ML-DFT-r2SCAN gives monoclinic Ca₃ZrGe₂O₉ (P2₁/c) a static dielectric constant ε0 of 14.2.